monoclinic TiAg₂Sc (space group P2/m), (001) facet
functional: ML-r2SCAN meta-GGA
E_vac − EF: 3.89 eV

tetragonal Zr₃Ni₁₂Ga (space group P4/mmm)
functional: ML-r2SCAN meta-GGA
predicted VBM–CBM gap: 0.00 eV

rhombohedral CaCd(CO₃)₂ (space group R3̄)
functional: ML-r2SCAN meta-GGA
high-frequency dielectric constant ε∞ (r2SCAN): 2.91

Ba-W-O glass (cation ratio Ba:W = 75:25)
functional: ML-r2SCAN+rVV10
remark: a learned potential made the glass
density (d): 5.82 g cm⁻³

amorphous In71Sn16Ga13 oxide
functional: ML-r2SCAN+rVV10
remark: a learned potential made the glass
per-atom formation energy: -1.80 eV per atom

amorphous Mo96Ge4 oxynitride with 66% N
functional: ML-r2SCAN meta-GGA
remark: a learned potential made the glass
static dielectric constant ε0: 22.4

LaLu₀.₇₅Al₀.₂₅O₃/SrTi₀.₇₅Hf₀.₂₅O₃ interface on a (001) Ba₀.₅Pb₀.₅SnO₃ substrate
functional: an ML model of a dielectric-dependent hybrid+SOC
remark: this method failed a lab check
VBO (LaAl₀.₂₅Lu₀.₇₅O₃ relative to SrHf₀.₂₅Ti₀.₇₅O₃): 0.15 eV

Na2SbAs4P (space group I-4), (101) surface
functional: ML-r2SCAN meta-GGA
surface energy per unit area: 0.27 J m-2